Properties predicted by machine learning for possibly hypothetical materials (not first-principles results).

Q: What does ML-DFT (r2SCAN) give for monoclinic Al<sub>2</sub>Cu<sub>2</sub>SeTe<sub>3</sub> (C2) (remark: without LO-TO splitting)?
A: The maximum zone-center phonon frequency (no LO-TO splitting) is 336 cm⁻¹.

Q: What does ML-r²SCAN+rVV10 with HSE06 band edges give for a TaB(010) [Cmcm] contact on HfO<sub>2</sub>(001) [Pbca] (remark: this method failed a lab check)?
A: The n-type SBH is 1.60 eV.